Machine-learning estimates, not calculations

Q: What does ML-predicted r2SCAN+rVV10 give for CsCl-type TmTl(100) on cubic KZnF3(100) (remark: this method failed a lab check: work of separation)?
A: The work of separation per unit area is 3.14 J/m2.